Surrogate-model predictions:

Formula & Symmetry & System & Method & Remark & Result \\
\hline
CaGa$_2$O$_4$ & Imma, no. 74 & (001) slab & ML-DFT-r2SCAN & - & ionization potential 6.88 eV \\
amorphous 46Al$_2$O$_3$-54SiO$_2$ (mol%) & - & - & ML-DFT-r2SCAN & a learned potential made the glass & estimated gap with tail states 4.43 eV \\
Zn3MoN4 & Pmn21 & (110) surface & ML-DFT-r2SCAN & - & surface energy 0.97 J/m² \\
amorphous Al$_{20}$Se$_{80}$ & - & - & ML-r²SCAN with HSE06's shift & a learned potential made the glass; this method failed a lab check & estimated Tauc gap 1.49 eV \\
amorphous Hf$_{0.8}$Er$_{0.2}$O$_{1.63}$N$_{0.18}$/GaN heterojunction & - & - & ML-r²SCAN with hybrid band edges & a learned potential made the glass; this method failed a lab check; 4f levels left out & electron barrier 1.58 eV \\
Ba3Sr9Cd4Se16 & P1 & neutral Sr vacancy, Sr-rich & ML-DFT-r2SCAN & - & formation energy 6.62 eV \\
amorphous P$_{51}$N$_{35}$C$_{14}$ (ρ = 2.855 g/cm³) & - & - & ML-DFT-r2SCAN & a learned potential made the glass & static dielectric constant 11.1 \\
a-SiO$_2$/a-HfO$_2$ interface with Bi–W oxide interlayer (cation ratio 50:50) & - & - & ML-DFT-r2SCAN & a learned potential made the glass; this method failed a lab check; the HfO2 is largely crystalline & threshold shift -0.485 V \\
RbK3Te4 & Pmm2 & - & ML-r²SCAN+rVV10 & - & estimated band gap 0.61 eV \\
Zr$_{12}$RhIn$_3$ & P4/mmm, no. 123 & - & ML-DFT-r2SCAN & - & formation energy -0.27 eV per atom \\
Li$_5$V$_2$O$_2$F$_7$ & Pc, no. 7 & - & ML-r²SCAN+U & - & shear modulus 47.1 GPa \\
MgScInS$_4$ & Fd-3m, no. 227 & - & ML-DFT-r2SCAN & - & electronic permittivity by r2SCAN 5.76 \\
Cr$_2$Pd$_2$Pt & C2/m, no. 12 & - & ML-DFT-r2SCAN & - & formation energy -0.25 eV per atom \\
C$_{16}$H$_{22}$Cl$_2$N$_2$O$_6$PdS$_2$ & P-1, no. 2 & - & ML-r²SCAN+rVV10 & - & hole mass 15.7 m_e \\
Ag(111)/1L Bi$_2$Te$_3$ contact & - & - & ML-r²SCAN+rVV10 & - & unrelaxed work of separation 0.80 J/m² \\
Bi$_2$Pb$_2$Se$_5$ & Pnma, no. 62 & (100) slab & ML-r²SCAN+rVV10 & - & ionization potential 5.27 eV \\
RaW2O7 & P-31m & - & ML-r²SCAN+rVV10 & - & bulk modulus 86 GPa \\
Ca$_3$YAs$_3$ & P2$_1$3, no. 198 & (110) slab & ML-DFT-r2SCAN & - & ionization potential 3.75 eV \\
Ga$_{0.25}$In$_{0.75}$P/In$_{0.0625}$Al$_{0.5625}$Ga$_{0.375}$As heterojunction grown on In$_{0.25}$Ga$_{0.75}$As(001) & - & - & ML-HSE06 with spin–orbit coupling & this method failed a lab check & hole barrier from the first layer into the second -0.19 eV \\
3C-Ag(110) contact on tetragonal Cu$_2$CdSiTe$_4$(110) & - & - & ML-r²SCAN+rVV10 with HSE06 band edges & this method failed a lab check & electron barrier 0.64 eV \\
Co2GaO3 & Pmmn & - & ML-HSE06, on the structure from r²SCAN+U+rVV10 & - & electronic permittivity 4.65 \\
Mg$_2$IrCu & Fm-3m, no. 225 & - & ML-DFT-r2SCAN & - & estimated band gap 0.00 eV \\
Sr6Sb2AsP & P21/c & Sb on As's site, in the growth that favours it most & ML-r²SCAN+rVV10 with HSE06 band edges & further charges may be stable & formation energy with Fermi level in mid gap 0.47 eV \\
SrV$_2$O$_6$ & C2/m, no. 12 & - & ML-DFT-r2SCAN & - & mean lattice thermal conductivity with one isotope of each element at 300 K by the Boltzmann equation in r2SCAN 3.04 W/(m K) \\
ordered In$_{0.25}$Al$_{0.75}$N & Cm, no. 8 & S atom occupying a N lattice site (S$_{N}$) & ML-r²SCAN with HSE06 band edges & further charges may be stable & transition level above valence band (+1/0) 3.47 eV \\
MnPt$_3$Ga$_4$ & P4/mmm, no. 123 & (201) slab & ML-DFT-r2SCAN & - & surface energy 1.01 J/m² \\
CsLa$_4$Ta$_5$W$_3$S$_{28}$ & P1, no. 1 & - & ML-DFT-r2SCAN & - & estimated band gap 1.52 eV \\
AgScO$_2$ & C2/c, no. 15 & at 300 K & ML-r²SCAN+U & - & isotopically pure lattice thermal conductivity 10.3 W/(m K) \\
ordered In$_{0.25}$Al$_{0.75}$Sb & Pmn2$_1$, no. 31 & interstitial H (H$_{i}$) & an ML model of the study of a defect (r²SCAN, against HSE06's band edges) & further charges may be stable & defect's formation energy in mid-gap, under the growth that favours it 1.57 eV \\
skutterudite IrAs$_3$(100)/tetragonal CuGaTe$_2$(110) & - & - & ML-r²SCAN+rVV10 with HSE06 band edges & - & valence offset (film less substrate) 0.79 eV \\
CaCo$_4$O$_6$ & C2/c, no. 15 & - & ML-r²SCAN+U & - & formation energy -1.57 eV per atom \\
TlMgBiO4 & P-1 & - & ML-DFT-r2SCAN & - & mean electron effective mass 0.74 electron masses \\